Machine-learning estimates, not calculations

We ran estimated r²SCAN+rVV10 on the Pm-3m Pd3Sn(111)/Cmcm MgTi2O5(001) interface (remark: this method failed a lab check: work of separation) and found that its work of separation W_sep is 0.86 J m⁻².
We ran estimated r²SCAN+rVV10 on the P2/c ScNbO4(110)/Fm-3m KI(100) interface and found that its work of separation W_sep is 0.33 J m⁻².
When the Fm-3m Al(111)/Fd-3m Ge(100) interface is calculated with estimated r²SCAN+rVV10 (remark: this method failed a lab check: work of separation), the work of separation W_sep is 1.57 J m⁻².
We ran estimated r²SCAN+rVV10 on P63/mmc Zr2InN(0001) on P41212 SiO2(100) (remark: this method failed a lab check: work of separation) and found that its work of separation W_sep is 3.04 J m⁻².